Estimates for ideal, clean interfaces

[ML-estimated r2SCAN+rVV10] F-43m InP(110) on F-43m AlSb(100): work of separation = 1.22 J/m^2
[ML-estimated r2SCAN+rVV10] Zr2Si(101) (I4/mcm)/YGe(001) (Cmcm) interface: work of separation = 2.43 J/m^2